Rough figures, taken from calculations and perturbed at random

Formula, Symmetry, Case, Method, Result
α-quartz SiO2, P3221, C on Si's site next to C on Si's site, approximate HSE06, binding energy of the complex for (C(Si)-C(Si))⁺ from C(Si)⁰ + C(Si)⁺ (energy released on pairing) 0.76 eV
ferroelectric orthorhombic hafnium dioxide, -, Sr–H complex (Sr(Hf)–H(i)), approximate HSE06, binding energy of the complex for Fermi energy at mid-gap (energy released on pairing) 1.04 eV